Surrogate-model predictions

body-centered tetragonal In(110) on hexagonal AuSn(10-11)
functional: estimated r2SCAN+rVV10
work of separation (WoS): 1.41 J m-2

Pm-3m LaCd(110) on P63/mmc Ru(10-11)
functional: estimated r2SCAN+rVV10
work of separation (WoS): 3.47 J m-2

delafossite CuCrO2(1-102) on tetragonal AgAlS2(101)
functional: estimated r2SCAN+rVV10
work of separation (WoS): 1.43 J m-2

cubic AuZn(110) on orthorhombic SrCaSi(100)
functional: estimated r2SCAN+rVV10
remark: this method failed a lab check: work of separation
work of separation (WoS): 1.96 J m-2